Surrogate-model predictions

Task: estimate the ML-estimated r2SCAN+rVV10 result for Pm-3m YB6(110) on I-42d ZnGeAs2(101) (remark: this method failed a lab check: work of separation).
Answer: work of separation 1.4 J/m²

Q: What does ML-estimated r2SCAN+rVV10 give for Os(0001) on TaN-ended TaN(0001) (ε-TaN structure) (remark: this method has passed no lab check, and failed one on pairs that react)?
A: The work of separation is 3.46 J/m².

Q: What does ML-estimated r2SCAN+rVV10 give for a film of cubic YZn (110) on tetragonal CuGaS2 (101) (remark: this method failed a lab check: work of separation)?
A: The work of separation is 1.98 J/m².

Task: estimate the ML-estimated r2SCAN+rVV10 result for a film of B2 HoRh (110) on hexagonal MoS2 (0001) (remark: this method failed a lab check: work of separation).
Answer: work of separation 1.43 J/m²

Task: estimate the ML-estimated r2SCAN+rVV10 result for a film of C49 ZrSi2 (021) on hexagonal HfB2 (10-11).
Answer: work of separation 2.94 J/m²

Task: estimate the ML-estimated r2SCAN+rVV10 result for a film of cubic LaRh2 (110) on WC-type MoP (10-11).
Answer: work of separation 3.47 J/m²

Q: What does ML-estimated r2SCAN+rVV10 give for a film of fcc Pb (100) on cubic MgPd (110)?
A: The work of separation is 1.54 J/m².

Q: What does ML-estimated r2SCAN+rVV10 give for a film of bcc Ta (110) on D022 NbGa3 (001)?
A: The work of separation is 4.63 J/m².

Q: What does ML-estimated r2SCAN+rVV10 give for a film of CsCl-type TmTl (111) on bcc Cs (100)?
A: The work of separation is 0.84 J/m².

Q: What does ML-estimated r2SCAN+rVV10 give for the Be (0001)/ZnGa2O4 (001) interface (remark: this method failed a lab check: a work of adhesion's change between two substrates)?
A: The work of separation is 1.06 J/m².

Task: estimate the ML-estimated r2SCAN+rVV10 result for Pnma GaO2H(100) on P-3m1 Li2CeN2(0001).
Answer: work of separation 0.81 J/m²

Q: What does ML-estimated r2SCAN+rVV10 give for Pm-3m TiRu(100) on P4132 Ta3Al2C(100)?
A: The work of separation is 5.4 J/m².

Q: What does ML-estimated r2SCAN+rVV10 give for the TiN (001)/SnO2-terminated BaSnO3 (001) interface (remark: this method failed a lab check: a work of adhesion's change between two substrates)?
A: The work of separation is 2.12 J/m².

Task: estimate the ML-estimated r2SCAN+rVV10 result for a film of orthorhombic ScSi (001) on cubic ZnS (110) (remark: this method failed a lab check: work of separation).
Answer: work of separation 1.09 J/m²

Q: What does ML-estimated r2SCAN+rVV10 give for a film of hexagonal CaAgAs (10-10) on rhombohedral Cs2O (0001)?
A: The work of separation is 0.47 J/m².

Task: estimate the ML-estimated r2SCAN+rVV10 result for Fm-3m TaN(100) on I41/a BaAu2O4(101) (remark: this method failed a lab check: work of separation).
Answer: work of separation 1.81 J/m²

Task: estimate the ML-estimated r2SCAN+rVV10 result for a film of orthorhombic PtSi (101) on rhombohedral CuGaO2 (01-12) (remark: this method failed a lab check: work of separation).
Answer: work of separation 1.18 J/m²

Task: estimate the ML-estimated r2SCAN+rVV10 result for a film of tetragonal Nb4N5 (100) on trigonal PtS2 (0001) (remark: this method failed a lab check: work of separation).
Answer: work of separation 1.06 J/m²

Task: estimate the ML-estimated r2SCAN+rVV10 result for C2/m Pt3Si(11-1) on I4/mmm In(110).
Answer: work of separation 2.43 J/m²

Task: estimate the ML-estimated r2SCAN+rVV10 result for a film of cubic Ca (100) on L12 VRh3 (110).
Answer: work of separation 3.41 J/m²

Task: estimate the ML-estimated r2SCAN+rVV10 result for a film of anti-Ruddlesden–Popper Ca4Bi2O (001) on orthorhombic RuSb2 (101).
Answer: work of separation 1.24 J/m²

Task: estimate the ML-estimated r2SCAN+rVV10 result for a film of cubic Fe (111) on α-Pt2Si (101).
Answer: work of separation 4.13 J/m²

Q: What does ML-estimated r2SCAN+rVV10 give for a film of CrB-type NiB (110) on tetragonal Hf5Te4 (110)?
A: The work of separation is 2.14 J/m².

Q: What does ML-estimated r2SCAN+rVV10 give for the Rh (111)/SrMoO4 (001) interface (remark: this method failed a lab check: a work of adhesion's change between two substrates)?
A: The work of separation is 0.95 J/m².

Q: What does ML-estimated r2SCAN+rVV10 give for a film of cubic Cu3Au (100) on trigonal BaMg2P2 (0001) (remark: this method failed a lab check: work of separation)?
A: The work of separation is 1.68 J/m².

Q: What does ML-estimated r2SCAN+rVV10 give for a film of hexagonal Mg (10-11) on perovskite CaSnO3 (001) (remark: this method failed a lab check: work of separation)?
A: The work of separation is 3.06 J/m².

Q: What does ML-estimated r2SCAN+rVV10 give for P63/mmc Ta2AlC(0001) on F-43m CdTe(111)B (remark: this method failed a lab check: work of separation)?
A: The work of separation is 2.63 J/m².

Task: estimate the ML-estimated r2SCAN+rVV10 result for a film of orthorhombic V3B4 (110) on tetragonal Ca4Sb2O (001) (remark: this method failed a lab check: work of separation).
Answer: work of separation 1.33 J/m²

Q: What does ML-estimated r2SCAN+rVV10 give for the W (110)/Pd-terminated PdCoO2 (0001) interface (remark: this method has passed no lab check, and failed one on pairs that react)?
A: The work of separation is 6.04 J/m².

Task: estimate the ML-estimated r2SCAN+rVV10 result for a film of rhombohedral PdCoO2 (01-12) on rhombohedral BaTiO3 (11-20) (remark: this method failed a lab check: work of separation).
Answer: work of separation 0.95 J/m²

Q: What does ML-estimated r2SCAN+rVV10 give for a film of bcc Cs (110) on D03 LaMg3 (110)?
A: The work of separation is 0.51 J/m².

Task: estimate the ML-estimated r2SCAN+rVV10 result for the Y (0001)/TiN (001) interface (remark: this method has passed no lab check, and failed one on pairs that react).
Answer: work of separation 2.22 J/m²